Estimates for ideal, clean interfaces

Task: estimate the ML-r2SCAN+rVV10 result for P63/mmc Ti(10-11) on P21/m Ir4Si5(001).
Answer: interfacial work of separation 4.55 J m⁻²

Task: estimate the ML-r2SCAN+rVV10 result for a film of Pt(111) on Ta<sub>2</sub>C(0001) (anti-CdI2 structure) (remark: this method has passed no lab check, and failed one on pairs that react).
Answer: interfacial work of separation 6.23 J m⁻²

Q: What does ML-r2SCAN+rVV10 give for a film of hexagonal TiB<sub>2</sub>(10-12) on tetragonal Sn(110)?
A: The interfacial work of separation is 2.33 J m⁻².

Q: What does ML-r2SCAN+rVV10 give for a film of cubic LiGa(111) on trigonal Mg<sub>4</sub>Nb<sub>2</sub>O<sub>9</sub>(0001) (remark: this method failed a lab check: work of separation)?
A: The interfacial work of separation is 1.42 J m⁻².